Formula & Space group & Theory & Remark & Result \\
\hline
MgZr2Cu2 & P4/mbm & ML-r2SCAN & - & absorptive part of the interband relative permittivity at 1 eV 38 \\
CdF2(110) with an In(101) overlayer, coincidence cell 2 & - & ML-r²SCAN+rVV10 with HSE06 band edges & this method failed a lab check & p-type Schottky barrier 5.0 eV \\
In0.1875Ga0.8125Sb/In0.625Ga0.375Sb heterostructure on InP(001) & - & ML-HSE06 + spin-orbit coupling & - & estimated E_g(In0.1875Ga0.8125Sb) 0.47 eV \\
tetragonal Hf2Re7Fe & P4/mmm, no. 123 & ML-r2SCAN & - & absolute value of the spin polarization at E_F 0 % \\